Estimated by a model fitted to DFT

1. tetragonal Ta5Si3 (101)/hexagonal WSe2 (0001) junction: ML-estimated r²SCAN+rVV10 (remark: this method failed a lab check: work of separation) work of separation 0.99 J/m²
2. tetragonal Bi2O2Se (103)/cubic GeTe (110) junction: ML-estimated r²SCAN+rVV10 work of separation 0.61 J/m²
3. cubic YbHg (100)/cubic Lu2O3 (100) junction: ML-estimated r²SCAN+rVV10 (remark: this method failed a lab check: work of separation) work of separation 1.58 J/m²
4. Li (110)/anti-anatase-structured Mo2N (101): ML-estimated r²SCAN+rVV10 (remark: this method has passed no lab check, and failed one on pairs that react) work of separation 2.51 J/m²